Estimated by a model fitted to DFT

Ru(0001) on Nb-ended NbB2(0001) (aluminium diboride structure) / surrogate r²SCAN+rVV10 (remark: this method has passed no lab check, and failed one on pairs that react) / reversible work per unit area to separate the interface into two free surfaces 6.07 J/m²
Fd-3m NdMg2(111) on Pmmn Ag3Sn(100) / surrogate r²SCAN+rVV10 / work per unit area to separate the interface into two free surfaces 1.97 J/m²